formula & space group & method & effective hole mass parallel to the ab plane [mₑ] \\
\hline
MoU$_7$Mg$_3$N$_{16}$ & I$\bar{4}$2m & ML-r2SCAN & 6.6 \\
HgNaBCl$_6$ & P$\bar{3}$1c & ML-r2SCAN & 8.7 \\
Sr5Se4S & I4/mmm & ML-r²SCAN+rVV10 & 0.69 \\
SnRbCsF$_6$ & P312 & ML-r2SCAN & 28.0 \\
Li$_5$Sr$_5$Te$_5$Br$_3$F$_2$ & R$\bar{3}$m & ML-r²SCAN+rVV10 & 0.54 \\
SnNi$_3$Ta$_2$Sr$_9$N$_{12}$ & I4$_1$/a & ML-r2SCAN & 12.9 \\
ordered CdTe$_{0.25}$Se$_{0.75}$ & R3m & ML-r²SCAN+rVV10 & 0.45 \\
Li$_3$TeS$_3$Br & R3m & ML-r²SCAN+rVV10 & 1.81 \\
Ag$_2$RbSbF$_6$ & I4mm & ML-r²SCAN+rVV10 & 1.72 \\
Mn$_4$TeSO$_{12}$ & P321 & ML-r2SCAN & 8.4 \\
ZnSeF$_6$ & P$\bar{3}$1c & ML-r2SCAN & 2.31 \\
LaSiTe$_3$ & R$\bar{3}$ & ML-r²SCAN+rVV10 & 1.63 \\
Zr$_5$YBaCs$_{11}$As$_{12}$ & I4/mcm & ML-r2SCAN & 1.66 \\
Mg$_2$Al$_3$SbP$_6$O$_{24}$ & R3 & ML-r²SCAN+U & 6.3 \\
ordered W$_{0.875}$Mo$_{0.125}$O$_2$ & P$\bar{6}$m2 & ML-r²SCAN+rVV10 & 1.58 \\
Pt$_4$ZrHf$_2$Sb$_4$ & I$\bar{4}$2m & ML-r2SCAN & 0.43 \\